1. YW2MoO8 [P2/c]: ML-r²SCAN+U (remark: without LO-TO splitting) top zone-centre optical mode 821 cm⁻¹
2. C11H15NO4 [P2_1]: ML-r²SCAN+rVV10 (remark: without LO-TO splitting) top zone-centre optical mode 3287 cm⁻¹
3. O6SbSmSr2 [P2_1/c]: ML-r2SCAN (remark: without LO-TO splitting) top zone-centre optical mode 728 cm⁻¹
4. La3ScO6 [R3]: ML-r2SCAN (remark: without LO-TO splitting) top zone-centre optical mode 572 cm⁻¹